These calculated values have been blurred a little, so none is exact

Q: What does approximate HSE06 give for a Si atom occupying a Hf site beside a Si atom occupying a Hf site in HfSiO4 (I41/amd)?
A: The transition level below conduction band (0/-2) is 3.39 eV.

Task: estimate the approximate HSE06 result for a complex of C replacing an Al atom and Zn on the Al site in α-Al2O3.
Answer: ε(0/-1) measured down from the conduction band edge 3.15 eV

Q: What does approximate HSE06 give for the N_P-V_P complex in ZB InP?
A: The transition level below conduction band (+3/+1) is 0.86 eV.